Calculated results with some random noise added

According to approximate DFT-HSE06, the carbon-silicon pair (C(i)–Si(C)) in cubic diamond (carbon) has a (0/+) charge transition level above the VBM of 0.69 eV.

According to approximate DFT-HSE06, the fluorine-yttrium pair (F(i)–Y(Ca)) in fluorite calcium fluoride (remark: the host may rearrange around Y_Ca–F_i(-1)) has a (−/0) charge transition level above the VBM of 9.07 eV.

At the approximate DFT-HSE06 level, the strontium-lanthanum pair (Sr(Hf)–La(Hf)) in HZO [Pc] (ordered alloy structure) shows an E_bind ((La(Hf)-Sr(Hf)) (q = 0) from La(Hf) (q = 0) + Sr(Hf) (q = 0), positive means attraction) of 0.03 eV.

According to approximate DFT-HSE06, the lutetium-fluorine pair (Lu(Hf)–F(O)) in monoclinic hafnia has a (−/0) charge transition level above the VBM of 5.93 eV.

At the approximate DFT-r2SCAN level, iron hopping between interstitial positions in hexagonal lanthana [P-3m1] (q = +1, unpaired electrons: 3) shows a migration barrier within the (0 0 1) plane of 0.72 eV.

According to approximate DFT-HSE06, the scandium-magnesium pair (Sc(Ga)–Mg(Ga)) in gallium nitride has an E_bind (E_F at midgap, positive means attraction) of 0.15 eV.

According to approximate DFT-HSE06, the hydrogen-fluorine pair (H(i)–F(i)) in monoclinic zirconium dioxide [P21/c] (remark: F_i–H_i can rearrange into a lower defect) has a (2−/0) charge transition level above the VBM of 4.13 eV.

At the approximate DFT-r2SCAN level, phosphorus hopping between interstitial positions in germanium (q = +1) shows a migration barrier in all three dimensions of 0.02 eV.

At the approximate DFT-HSE06 level, F on O's site next to F on O's site in cubic Y2O3 [Ia-3] shows an E_bind ((F(O)-F(O)) (q = +2) from F(O) (q = +1) + F(O) (q = +1), positive means attraction) of 0.36 eV.

At the approximate DFT-HSE06 level, the lithium-gold pair (Li(i)–Au(Si)) in silicon shows an E_bind ((Au(Si)-Li(i)) (q = -2) from Au(Si) (q = -1) + Li(i) (q = +1) + 2 e⁻, positive means attraction) of 1.44 eV.

At the approximate DFT-HSE06 level, the nitrogen-magnesium pair (N(O)–Mg(Al)) in corundum (aluminum oxide) shows a (2+/3+) charge transition level above the VBM of 0.82 eV.

According to approximate DFT-HSE06, the hydrogen-aluminum pair (H(i)–Al(Mg)) in magnesium oxide has a (0/2+) charge transition level above the VBM of 4.51 eV.

According to approximate DFT-HSE06, the sulfur-germanium pair (S(C)–Ge(Si)) in 4H-silicon carbide [P63mc] has an E_bind ((Ge(Si)-S(C)) (q = 0) from Ge(Si) (q = 0) + S(C) (q = 0), positive means attraction) of -0.08 eV.

At the approximate DFT-HSE06 level, the silicon-oxygen pair (Si(Al)–O(N)) in aluminum nitride (remark: at or just beyond a band edge in HSE06) shows a (2−/−) charge transition level above the VBM of 5.43 eV.

At the approximate DFT-r2SCAN level, diffusion of the B(Si)-Va(Si) complex in fluorite-type nickel disilicide [Fm-3m] shows a migration barrier in all three dimensions of 1.44 eV.

At the approximate DFT-HSE06 level, the fluorine-fluorine pair (F(O)–F(O)) in α-quartz silica (remark: the host may rearrange around F_O(0)) shows an E_bind (neutral pair from neutral constituents, positive means attraction) of 4.25 eV.

According to approximate DFT-HSE06, Al on Ge's site next to interstitial H in rutile GeO2 [P42/mnm] has an E_bind (neutral pair from neutral constituents, positive means attraction) of 4.3 eV.

At the approximate DFT-HSE06 level, the oxygen-carbon pair (O(N)–C(Si)) in β-silicon nitride [P63/m] (remark: the host may rearrange around O_N(-1)) shows an E_bind ((C(Si)-O(N)) (q = -1) from C(Si) (q = 0) + O(N) (q = -1), positive means attraction) of 2.44 eV.

According to approximate DFT-r2SCAN, Al migration by the interstitial mechanism in YF3 [Pnma] (orthorhombic, charge +1) has a migration energy (E_m) parallel to [0 1 0] of 0.17 eV.

According to approximate DFT-r2SCAN, silicon hopping between interstitial positions in ordered crystalline IGZO [P2/m] (q = +4) (remark: In r2SCAN a form with the displaced host atom further from the guest, or the host further rearranged, lies up to 0.4 eV below the lowest compact form) has a migration energy (E_m) parallel to [0 1 0] of 2.04 eV.

According to approximate DFT-HSE06, molybdenum hopping between interstitial positions in bulk 2H-tungsten diselenide [P63/mmc] (q = +2, unpaired electrons: 4) (remark: r2SCAN's barrier changed by -0.13 eV from the smaller supercell to the larger, so it may not be converged in the cell's size) has a migration barrier within the (0 0 1) plane of 0.55 eV.

At the approximate DFT-HSE06 level, the vacancy-tellurium pair (Va(As)–Te(As)) in aluminum arsenide (remark: the host may rearrange around Te_As–v_As(-1); Te_As–v_As can rearrange into a lower defect) shows an E_bind (E_F at the CBM, positive means attraction) of 1 eV.

According to approximate DFT-HSE06, the hydrogen-gallium pair (H(i)–Ga(Sn)) in α-tin monoxide [P4/nmm] has an E_bind ((Ga(Sn)-H(i)) (q = 0) from Ga(Sn) (q = -1) + H(i) (q = +1), positive means attraction) of 2.1 eV.

According to approximate DFT-HSE06, the vacancy-vacancy pair (Va(Zn)–Va(Zn)) in zinc-blende ZnS (remark: v_Zn–v_Zn(0) can rearrange into a lower defect; v_Zn–v_Zn can rearrange into a lower defect) has a (2−/0) charge transition level above the VBM of 1.13 eV.